Surrogate-model predictions

CsCuO (110) on a Ba5Ta4O15 (0001) substrate by ML-r2SCAN+rVV10 → interfacial work of separation 0.62 J/m^2
Ta2B (101) on a NbIr3 (110) substrate by ML-r2SCAN+rVV10 → interfacial work of separation 7.27 J/m^2
NiB (110) on a V3Sn (100) substrate by ML-r2SCAN+rVV10 → interfacial work of separation 4.26 J/m^2
Pt2Si (101) on an Au2O3 (010) substrate by ML-r2SCAN+rVV10 (remark: this method failed a lab check: work of separation) → interfacial work of separation 2.3 J/m^2
P63/mmc NiSb(0001) on Im-3m K(111) by ML-r2SCAN+rVV10 → interfacial work of separation 1.01 J/m^2
MgBe2N2 (0001) on a cubic C (100) substrate by ML-r2SCAN+rVV10 → interfacial work of separation 1.71 J/m^2
ZrNi3 (10-10) on a Fe3O4 (111) substrate by ML-r2SCAN+rVV10 → interfacial work of separation 3.22 J/m^2
LiNbO2 (0001) on an AlF3 (0001) substrate by ML-r2SCAN+rVV10 → interfacial work of separation 0.69 J/m^2
Bi (0001)/Ni2B (101) by ML-r2SCAN+rVV10 (remark: this method has passed no lab check, and failed one on pairs that react) → interfacial work of separation 1.89 J/m^2
CaAgAs (10-10) on a K2PtS2 (011) substrate by ML-r2SCAN+rVV10 → interfacial work of separation 0.66 J/m^2
Ti3AlC2 (0001) on an YbSi2 (11-20) substrate by ML-r2SCAN+rVV10 → interfacial work of separation 3.15 J/m^2
LuIr2 (111) on an Ir2P (111) substrate by ML-r2SCAN+rVV10 → interfacial work of separation 3.86 J/m^2
Nb3Si2 (100) on a PtSn (10-10) substrate by ML-r2SCAN+rVV10 → interfacial work of separation 2.67 J/m^2
P-6m2 TaN(10-10) on R-3m CuFeO2(01-12) by ML-r2SCAN+rVV10 (remark: this method failed a lab check: work of separation) → interfacial work of separation 2.4 J/m^2
TiAl3 (112) on a NiSi (001) substrate by ML-r2SCAN+rVV10 → interfacial work of separation 3.02 J/m^2
I41md NbAs(001) on C2/m Sc2Si2O7(010) by ML-r2SCAN+rVV10 (remark: this method failed a lab check: work of separation) → interfacial work of separation 1.8 J/m^2